{"compound": "Ba2SrSc3Al8Ga3", "space_group": "P3", "method": "ML-DFT (r2SCAN)", "total magnetic moment per atom [μ_B/atom]": 0.001}